Estimated by a model fitted to DFT

## Immm K2PtS2(001) on Cmcm Al2TiO5(011)
estimated r2SCAN+rVV10 results
interface separation energy: 0.6 J m-2

## hexagonal Sr(0001) on orthorhombic Ir3Si4(100)
estimated r2SCAN+rVV10 results
interface separation energy: 2.34 J m-2